Sr2Sm3As4Ir2Rh3 in I-4m2 by ML-r²SCAN -> free-carrier plasma energy without interband screening 2.8 eV
CaLa2Hf3Co3Cu3 in P4/mmm by ML-r²SCAN -> free-carrier plasma energy without interband screening 3.2 eV
Zr2Ag4Zn3 in Fmmm by ML-r²SCAN -> free-carrier plasma energy without interband screening 3.8 eV
ZrTiNbIn2Co11 in P-43m by ML-r²SCAN -> free-carrier plasma energy without interband screening 2.6 eV
Ca2S4Sn3Bi in P-4m2 by ML-r²SCAN -> free-carrier plasma energy without interband screening 4.2 eV
La2Pd4ScSb3 in P-4m2 by ML-r²SCAN -> free-carrier plasma energy without interband screening 2.5 eV
Y4InRhPb2 in Fm-3m by ML-r²SCAN -> free-carrier plasma energy without interband screening 3.0 eV
Mg2Rh4GaP in P-42m by ML-r²SCAN -> free-carrier plasma energy without interband screening 4.3 eV
Zr2ReSi2 in P4/mbm by ML-r²SCAN -> free-carrier plasma energy without interband screening 3.3 eV
ZnNi3Ga2 in Cmmm by ML-r²SCAN -> free-carrier plasma energy without interband screening 6.6 eV
Ag2Rh3PtGe4 in P-4m2 by ML-r²SCAN -> free-carrier plasma energy without interband screening 4.1 eV
Ho3ScS4 in Cmmm by ML-r²SCAN -> free-carrier plasma energy without interband screening 6.5 eV
ordered Pt2In2.5Ga0.5 in C2/m by ML-r²SCAN -> free-carrier plasma energy without interband screening 5.8 eV
InScAg2Sn2 in P3m1 by ML-r²SCAN -> free-carrier plasma energy without interband screening 2.3 eV
Y3Sc2Al10P6 in R-3m by ML-r²SCAN -> free-carrier plasma energy without interband screening 3.3 eV
Y2Mg2Co in C2/c by ML-r²SCAN -> free-carrier plasma energy without interband screening 2.3 eV